# Surrogate-model predictions (not calculations)

We ran ML-DFT-PBEsol on monoclinic Au2 C2 Fe1 La2 Rh6 Sc2 (space group C2/m) and found that its ρ(300 K) is 48 uOhm cm.
We ran ML-DFT-r2SCAN on tetragonal As5 P1 Sr8 (space group I$\bar{4}$) and found that its ρ(300 K) is 124 uOhm cm.
When monoclinic As1 Nb1 S2 Se3 Y3 (space group Pm) is calculated with ML-DFT-r2SCAN, the ρ(300 K) is 111 uOhm cm.
When monoclinic Au7 Bi1 Cr1 Ge6 Ir3 (space group Pm) is calculated with ML-DFT-r2SCAN, the ρ(300 K) is 46 uOhm cm.
When Ni2Pt (space group Pnma) is calculated with ML-PBEsol with spin–orbit coupling, the ρ(300 K) is 6.6 uOhm cm.
When cubic Ga1 Ru2 Zr1 (space group Fm$\bar{3}$m) is calculated with ML-DFT-r2SCAN, the ρ(300 K) is 31.3 uOhm cm.
When triclinic Ni3 Sb2 Si1 Ti1 (space group P$\bar{1}$) is calculated with ML-PBEsol with spin–orbit coupling, the ρ(300 K) is 54 uOhm cm.
When Ba3Bi3As2RhAu (space group C2/m) is calculated with ML-DFT-r2SCAN, the ρ(300 K) is 79 uOhm cm.
We ran ML-DFT-PBEsol on orthorhombic Co1 Cr3 Fe15 Mn1 Mo6 (space group Amm2) and found that its ρ(300 K) is 73 uOhm cm.
When MAX-phase Zr$_{2}$GaC is calculated with ML-DFT-PBEsol, the ρ(300 K) is 21.7 uOhm cm.
We ran ML-PBEsol with spin–orbit coupling on cubic Al1 Ir3 (space group Pm$\bar{3}$m) and found that its ρ(300 K) is 29.7 uOhm cm.
We ran ML-DFT-PBEsol on orthorhombic Co1 N4 V1 Y2 (space group Pmmm) and found that its ρ(300 K) is 57 uOhm cm.
We ran ML-PBEsol with spin–orbit coupling on orthorhombic Hf2 N1 Zr1 (space group Cmmm) and found that its ρ(300 K) is 24.2 uOhm cm.
When TbCu4B (space group P6/mmm) is calculated with ML-DFT-r2SCAN, the ρ(300 K) is 18.9 uOhm cm.
When cubic Hf4 N3 Pt1 (space group Pm$\bar{3}$m) is calculated with ML-DFT-r2SCAN, the ρ(300 K) is 36.3 uOhm cm.
We ran ML-DFT-r2SCAN on trigonal Be2 N1 Sc2 (space group P3) and found that its ρ(300 K) is 49 uOhm cm.
We ran ML-DFT-r2SCAN on tetragonal Co1 Er2 P2 Sb2 Ti8 (space group I4) and found that its ρ(300 K) is 99 uOhm cm.
We ran ML-DFT-r2SCAN on hexagonal Pt12 Y3 Zr1 (space group P6$_{3}$mc) and found that its ρ(300 K) is 33.9 uOhm cm.
When tetragonal Mo1 Pd9 Zn2 (space group P4/mmm) is calculated with ML-DFT-r2SCAN, the ρ(300 K) is 37.1 uOhm cm.
When tetragonal Hf5 Si4 (space group P4/mbm) is calculated with ML-DFT-r2SCAN, the ρ(300 K) is 53 uOhm cm.
When tetragonal As1 Pd5 Tl1 (space group P4/mmm) is calculated with ML-PBEsol with spin–orbit coupling, the ρ(300 K) is 14.4 uOhm cm.
We ran ML-DFT-r2SCAN on orthorhombic Ba4 Cu3 Pt1 (space group Amm2) and found that its ρ(300 K) is 44.5 uOhm cm.
We ran ML-DFT-r2SCAN on MoGa2 (space group Fddd) and found that its ρ(300 K) is 39.6 uOhm cm.
When tetragonal Al8 As24 Ga9 Sc3 Zn4 (space group I4/mmm) is calculated with ML-DFT-PBEsol, the ρ(300 K) is 51 uOhm cm.